Surrogate-model predictions

When the cubic Pd3Sn(110)/cubic Cu3NbSe4(110) interface is calculated with estimated r2SCAN+rVV10 (remark: this method failed a lab check: work of separation), the W_sep is 1.46 J/m^2.

We ran estimated r2SCAN+rVV10 on the cubic PbSe(100)/tetragonal KrF2(101) interface and found that its W_sep is 1.52 J/m^2.

When C2/m TiO(20-1) on P4/mmm NbRu(101) is calculated with estimated r2SCAN+rVV10, the W_sep is 3.54 J/m^2.

When the orthorhombic NiB(111)/cubic TbHg(110) interface is calculated with estimated r2SCAN+rVV10, the W_sep is 2.82 J/m^2.

When the cubic V3Sb(100)/cubic Bi12GeO20(100) interface is calculated with estimated r2SCAN+rVV10 (remark: this method failed a lab check: work of separation), the W_sep is 2.65 J/m^2.

We ran estimated r2SCAN+rVV10 on P4/mmm CuAu(110) on Pnma Fe3C(010) and found that its W_sep is 3.43 J/m^2.

We ran estimated r2SCAN+rVV10 on the trigonal Tm2O2S(0001)/monoclinic SrGeO3(10-1) interface and found that its W_sep is 0.79 J/m^2.

We ran estimated r2SCAN+rVV10 on P4/mmm TiAl(101) on Pnnm Pd2B(101) and found that its W_sep is 4.09 J/m^2.

We ran estimated r2SCAN+rVV10 on Im-3m Cs(110) on Fd-3m La2Zr2O7(110) (remark: this method failed a lab check: work of separation) and found that its W_sep is 0.34 J/m^2.

We ran estimated r2SCAN+rVV10 on the cubic NdPt2(110)/orthorhombic BiGaO3(001) interface (remark: this method failed a lab check: work of separation) and found that its W_sep is 1.96 J/m^2.

We ran estimated r2SCAN+rVV10 on the rhombohedral Ti8C5(01-15)/cubic Na(110) interface and found that its W_sep is 1.14 J/m^2.

We ran estimated r2SCAN+rVV10 on the orthorhombic YGe(010)/tetragonal IrO2(100) interface and found that its W_sep is 4.2 J/m^2.

We ran estimated r2SCAN+rVV10 on I4/mmm WSi2(101) on Pmmn CuTe(001) and found that its W_sep is 0.4 J/m^2.

When the orthorhombic Ag3Sn(021)/tetragonal Sn(101) interface is calculated with estimated r2SCAN+rVV10, the W_sep is 1.28 J/m^2.

We ran estimated r2SCAN+rVV10 on the hexagonal LaCu2(0001)/orthorhombic TiGe2(010) interface and found that its W_sep is 2.52 J/m^2.

When the orthorhombic ScSi(010)/rhombohedral La4Ti3O12(01-12) interface is calculated with estimated r2SCAN+rVV10 (remark: this method failed a lab check: work of separation), the W_sep is 1.55 J/m^2.

When P63/mmc Pm(0001) on R-3m BaTiF6(11-20) is calculated with estimated r2SCAN+rVV10 (remark: this method failed a lab check: work of separation), the W_sep is 1.61 J/m^2.

When the cubic Cu2O(110)/hexagonal Na3P(0001) interface is calculated with estimated r2SCAN+rVV10, the W_sep is 2.1 J/m^2.

We ran estimated r2SCAN+rVV10 on the cubic LuIr2(110)/hexagonal Ti2AlN(0001) interface and found that its W_sep is 5.28 J/m^2.

We ran estimated r2SCAN+rVV10 on the cubic Au(110)/hexagonal ZrNi3(10-10) interface and found that its W_sep is 3.72 J/m^2.

When the orthorhombic Nb3B4(101)/hexagonal Mg(10-10) interface is calculated with estimated r2SCAN+rVV10, the W_sep is 3.02 J/m^2.

We ran estimated r2SCAN+rVV10 on the tetragonal PbTiO3(210)/cubic PbSe(110) interface and found that its W_sep is 0.84 J/m^2.

When the orthorhombic CaH2(011)/tetragonal Cu2CdGeTe4(103) interface is calculated with estimated r2SCAN+rVV10, the W_sep is 0.82 J/m^2.

We ran estimated r2SCAN+rVV10 on the cubic CuAu3(100)/tetragonal LaCuOSe(102) interface (remark: this method failed a lab check: work of separation) and found that its W_sep is 1.44 J/m^2.